# A fitted model's guesses for known or invented materials (not calculations)

ML-r²SCAN+rVV10 gives TiAl(101) on a Pt₂Si(100) substrate (remark: this method failed a lab check) a work of separation (WoS) of 3.82 J m-2.
ML-r²SCAN+rVV10 with HSE06 band edges gives monolayer MoSi2N4 on Pb(110) (remark: this method failed a lab check) an electron injection barrier of 0.12 eV.
ML-r2SCAN gives Mg₃Ga₂S₆ [R3] (at 300 kelvin) an isotopically pure lattice thermal conductivity of 6.6 W/(m·K).
an ML model of a dielectric-dependent hybrid + SOC gives the interface of Ba₀.₅Pb₀.₅Zr₀.₅Sn₀.₅O₃ with SrHfO₃ on a (001) SrHfO₃ substrate (remark: this method failed a lab check) a barrier height for electrons going from Ba₀.₅Pb₀.₅Zr₀.₅Sn₀.₅O₃ to SrHfO₃ of 1.34 eV.
ML-HSE06 predicts that the (110) surface of AcBe7Al16Ge7N31 [Cc] (from the bulk band edges) has an E_vac − E_VBM of 6.17 eV.
ML-r²SCAN with hybrid band edges gives GaN with an amorphous Y₂Ti₂O₇ overlayer (remark: a learned potential made the glass; this method failed a lab check) a CBO (Y₂Ti₂O₇ relative to GaN) of 1.05 eV.
ML-r2SCAN gives Cr₂Pd₆Mg [Fmmm] a plasma frequency ωp of 3.11 eV.
ML-r²SCAN with HSE06's shift predicts that Si–Ga–P–O glass (28.1 at.% Si, 3 at.% Ga, 2.3 at.% P and 66.6 at.% O) (remark: a learned potential made the glass; this method failed a lab check) has a predicted band gap energy by the Tauc method of 6.52 eV.